Machine-learning estimates, not calculations

formula	symmetry	case	theory	result
bixbyite In2O3	Ia-3	substitutional F on the O sublattice paired with S replacing an O atom	surrogate HSE06	binding energy (positive if they attract) (between neutral defects) 0.17 eV
β-Ga2O3	-	substitutional Fe on the Ga sublattice next to a C interstitial	ML-estimated HSE06	binding energy (positive if they attract) (Fe_Ga(0) + C_i(+2) → Fe_Ga–C_i(+2)) 0.04 eV
HfO2	Pca21	Mo on Hf's site next to interstitial vanadium (V, which isn't a vacancy)	surrogate HSE06 hybrid DFT	binding energy Eb for neutral defects (> 0 is attractive) 0.86 eV
2H-AlN	-	vacant N site beside P replacing a N atom	ML-predicted HSE06	fixed-charge binding energy (q = +3) 0.45 eV
diamond-cubic Ge	-	first-neighbour pair formed by the Te_Ge substitutional defect and the Cl_Ge substitutional defect	estimated HSE06	energy lowering upon pairing, Cl_Ge(-1) + Te_Ge(+2) + e⁻ → Cl_Ge–Te_Ge(0) 1.97 eV
cubic BN	-	1NN complex of substitutional Cu on the B site with an interstitial C atom	estimated HSE06	binding energy (positive if they attract) (Cu_B(-2) + C_i(-1) → Cu_B–C_i(-3)) -0.07 eV
zinc-blende GaAs	-	N-on-As substitution paired with Al occupying one Ga site at nearest-neighbour distance	surrogate HSE06	Fermi-level-dependent binding energy at mid-gap 0.27 eV
silicon	-	nearest-neighbour pair of a single Zn atom replacing Si and the Cl_i defect	ML-HSE06	neutral complex dissociation energy 2.12 eV
alpha-Al2O3	-	Be in place of one Al atom paired with In in place of one Al atom	ML-estimated HSE06	neutral complex dissociation energy 0.23 eV
α-quartz SiO2	-	Br at a site normally held by O next to Sc at a site normally held by Si	ML-predicted HSE06	charge-neutral pair binding energy 6.35 eV
3C-SiC	-	1NN complex of O occupying one C site with the Pt-on-C substitution	ML-predicted HSE06	binding energy when E_F lies at the conduction band's bottom 2.13 eV
zircon-type HfSiO4	-	Mo at a site normally held by Hf and a single Ga atom replacing Hf side by side	ML-HSE06	binding energy (positive if they attract) (between neutral defects) 2.95 eV
HfZrO4	Pc	one W atom in place of a host Zr atom next to one B atom in place of a host Zr atom, an ordered alloy	estimated HSE06	charge-conserving binding energy for B_Zr(-1) + W_Zr(-3) → B_Zr–W_Zr(-4) 0.05 eV
wurtzite ZnO	-	single Zn vacancy with the F_i defect as its nearest neighbour	surrogate HSE06	neutral-state association energy 2.05 eV
monoclinic ZrO2	-	Li on Zr's site next to interstitial C	ML-predicted HSE06	binding energy of the pair in charge state -2 2.02 eV
wurtzite GaN	-	1NN complex of one Te atom in place of a host N atom with interstitial Cr	ML-HSE06	fixed-charge binding energy for Te_N(+1) + Cr_i(+2) → Te_N–Cr_i(+3) -0.74 eV
rutile GeO2	-	nearest-neighbour configuration of Na occupying one Ge site and the As-on-O substitution	ML-predicted HSE06	binding energy (positive if they attract) (As_O(0) + Na_Ge(-2) → As_O–Na_Ge(-2)) 1.87 eV
cubic Y2O3	Ia-3	nearest-neighbour pair of Si at a site normally held by Y and an extra K atom between lattice sites	ML-HSE06	binding energy with pair and constituents neutral 2.06 eV
rutile TiO2	P42/mnm	interstitial Cr next to interstitial Cr	surrogate HSE06	fixed-charge binding energy (q = +6) -0.24 eV
rutile SnO2	-	nearest-neighbor pair of a Ti atom occupying a Sn site and As replacing an O atom	ML-HSE06	complex binding energy, As_O(+1) + Ti_Sn(0) → As_O–Ti_Sn(+1) 0.69 eV
bulk 2H-MoS2	-	Na_Mo-Zn_Mo complex	surrogate HSE06	binding energy (positive if they attract) (Na_Mo(-1) + Zn_Mo(-1) → Na_Mo–Zn_Mo(-2)) 1 eV
diamond	-	O substituting for C in the first coordination shell of N on the C sublattice	surrogate HSE06	neutral-state association energy 3.74 eV
zinc-blende InP	F-43m	Hf_In substitution next to a F atom at an interstitial site	estimated HSE06	binding energy (positive if they attract) (between neutral defects) 1.73 eV
wurtzite BeO	P63mc	Sc on Be's site next to Sc on Be's site	surrogate HSE06	binding energy when E_F lies at the conduction band's bottom 1.36 eV